ML estimates for real and hypothetical materials (not calculations).

## VN(100)/monolayer PtTe2 contact
ML-r2SCAN+rVV10 with HSE06 band edges results
remark: this method failed a lab check
Schottky barrier to the conduction band: 0.5 eV

## Pa3Ir3Sb4 (space group I-43d)
ML-r2SCAN+rVV10 results
estimated bandgap: 0.4 eV

## Ag2HgSiS4 (space group I-42m), lithium dopant on a mercury site
ML-HSE06 results
remark: further charges may be stable
(0/-) thermodynamic transition level above the valence band edge: 0.1 eV

## Sr2F5 (space group Ibam)
ML-r2SCAN results
remark: without LO-TO splitting
highest Γ-point phonon frequency: 369 1/cm

## Ag8Zn (110) (space group I4/mmm)
ML-r2SCAN results
E_vac − EF: 4.3 eV

## YNi3Ga2 (space group P-62m)
ML-r2SCAN results
plasma frequency: 4.0 eV

## amorphous As32S68
ML-r2SCAN+rVV10 results
remark: a learned potential made the glass
formation energy: 0.0 eV/atom

## TiSe2/monolayer HfSe2 contact
ML-r2SCAN+rVV10 results
unrelaxed work of adhesion: 0.3 J/m²

## Zr6Sc3Sn3Ir2 (space group I4/mmm)
ML-r2SCAN results
plasma frequency: 2.3 eV

## Cs3AuF6 (101) (space group P4/mnc)
ML-r2SCAN results
VBM depth below vacuum: 5.6 eV

## VBi2Se5 (space group Pnma), absolute temperature 300 K
ML-r2SCAN+U results
lattice thermal conductivity κl in the absence of isotopic disorder: 0.9 W/m·K

## BaPr2Ti3O10 (space group Cmcm)
ML-r2SCAN results
remark: 4f levels left out
estimated bandgap: 2.5 eV